Formula; Symmetry; Theory; Stiffness matrix element C13 [GPa]
La6Sc5U4Se15; P-3m1; ML-DFT-r2SCAN; 55
Ca₃Sn₆O₉N₄; No. 143; ML-DFT-r2SCAN; 65
CrMnIr6; P4/mmm; ML-DFT-r2SCAN; 211
Cs₂PuCl₄F₂; No. 12; ML-r²SCAN+U+rVV10; 11
C₁₂H₄₀As₂Mn₃P₈S₈; No. 2; ML-r²SCAN+rVV10; 10
AuSiS; Pnma; ML-r²SCAN+rVV10; 31
K₂NaInP₂; No. 72; ML-r²SCAN+rVV10; 14
PtAu2Zn3; C2/c; ML-DFT-r2SCAN; 113